amorphous Si21As17Se62 by an ML model of a learned potential => density 3.44 g/cm³
amorphous Ta₀.₆₅Si₀.₀₇P₀.₂₈ by ML-r2SCAN meta-GGA (remark: a learned potential made the glass; the modulus is about 15% above a fully relaxed glass's) => Young's modulus 200 GPa
amorphous Al₀.₄₅Hf₀.₄₄Sr₀.₁₁O₁.₆₆₅ by ML-r2SCAN+rVV10 (remark: a learned potential made the glass) => formation energy -3.49 eV/atom
Ru (space group Im3̄m), (1 1 0) slab by ML-r2SCAN meta-GGA => surface energy 2.96 J/m²